# Surrogate-model predictions for possibly hypothetical materials (not calculations)

[ML-DFT (r2SCAN)] Rb4CaCu3Ni3SnF24 in F-43m: atomisation energy per atom = 4.0 eV/atom
[ML-DFT (r2SCAN)] CaYbY5InAs2 in P4/mbm: atomisation energy per atom = 4.2 eV/atom
[ML-DFT (r2SCAN)] ScBeVZn2WO10 in P-1: atomisation energy per atom = 5.7 eV/atom
[ML-DFT (r2SCAN)] V2Cr2Al in I4/mmm: atomisation energy per atom = 4.0 eV/atom
[ML-DFT (r2SCAN)] Ti18Tc2Ni3Te10 in Cmcm: atomisation energy per atom = 4.7 eV/atom
[ML-DFT (r2SCAN)] Y2PtSi2 in C2/m: atomisation energy per atom = 5.8 eV/atom
[ML-DFT (r2SCAN)] SrTi8Re2N8 in Cmcm: atomisation energy per atom = 6.4 eV/atom
[ML-DFT (r2SCAN)] La3Au4 in R-3: atomisation energy per atom = 4.6 eV/atom